A fitted model's guesses for materials that may not exist (not first-principles results).

ML-r²SCAN+rVV10 gives Ni4CdSb12 (No. 204) a bulk modulus of 82 GPa.

ML-r2SCAN gives Li2YCo6In (R-3m) a bulk modulus of 91 GPa.

ML-r2SCAN gives a pair of Ca_Ru and Ru_Ca antisite defects in Ca3MoRuO9 (No. 147) (charge: 0) a formation energy of a pair of neighbouring anti-site defects of 2.75 eV.

ML-r2SCAN gives Ti6Nb6Sn2Mo4O43 (Cmcm) a predicted Eg of 2.22 eV.

ML-r²SCAN+rVV10 with HSE06 band edges gives the NaF(001) (rock salt type)/Ti(0001) interface an electron barrier height of 1.82 eV.

ML-r²SCAN+rVV10 with HSE06 band edges gives the Ag2GeO3(001) [P212121]/MgSb2O6(100) [P42/mnm] heterojunction a valence band offset of Ag2GeO3 with respect to MgSb2O6 of 1.76 eV.

ML-r²SCAN+rVV10 with HSE06 band edges predicts that the Ar(110) [Fm-3m]/Ge(110) [Fd-3m] heterojunction has a valence band offset of Ar with respect to Ge of -6.35 eV.

ML-r²SCAN+rVV10 with HSE06 band edges gives the LiO(10-10) [P63/mmc]/PbTe(100) [Fm-3m] heterojunction a valence band offset of LiO with respect to PbTe of -0.32 eV.

ML-r2SCAN gives Ca2MgZn2Ga3 (R-3m) a predicted Eg of 0.00 eV.

ML-r2SCAN predicts that a neutral O vacancy in TiSn2O6 (Pnnm) (O-rich) has a ΔEf of 4.30 eV.

ML-r²SCAN+rVV10 predicts that CaBe(AsO4)F (No. 7) has a formation energy of -2.70 eV per atom.

ML-r2SCAN gives Pb2CTiO6 (No. 14) a bulk modulus of 75 GPa.

ML-GW (G0W0@r²SCAN) predicts that C12H20N2O2S (P21) has a predicted Eg of 7.06 eV.

ML-r²SCAN+rVV10 gives the (010) surface of Ca5Ti4 (Pnma) a specific surface energy of 0.71 J/m².

ML-HSE06 predicts that Sc2CdSe4 (No. 227) has a predicted Eg of 1.31 eV.

ML-r2SCAN predicts that a pair of Mo_Cu and Cu_Mo antisite defects in Ga2CuMo2O10 (No. 92) (charge: 0) has a formation energy of a pair of neighbouring anti-site defects of 2.84 eV.

ML-r2SCAN predicts that the (010) facet of Ce5Si3W5N3 (No. 6) has a work function Φ of 3.06 eV.

ML-r2SCAN gives a V_Mn⁰ center in Mn33Ge2Si13 (No. 97) (Mn-rich) a ΔEf of 0.40 eV.

an ML model of a dielectric-dependent hybrid with spin–orbit coupling predicts that the LaScO3/Sr0.5Pb0.5TiO3 heterojunction (substrate: Sr0.5Ca0.5Zr0.75Ti0.25O3(001)) (remark: this method failed a lab check) has a valence band offset of LaScO3 with respect to Sr0.5Pb0.5TiO3 of -0.97 eV.

ML-r²SCAN0 gives Gd16Al15CoO48 (No. 2) a formation energy of -3.58 eV per atom.

ML-r2SCAN predicts that a pair of S_N and N_S antisite defects in C4H9NO2S (No. 2) (charge: 0) has a formation energy of a pair of neighbouring anti-site defects of 1.87 eV.

ML-r2SCAN gives Ca5Au2 on Si(001), with segregated Au an interface energy of -0.27 J/m².

ML-r2SCAN predicts that a V_Zn⁰ center in MgAg6Zn6 (No. 71) (Zn-rich) has a ΔEf of 0.71 eV.

ML-PBEsol predicts that Ga5Mg3 (I4/mcm) has a bulk modulus of 57 GPa.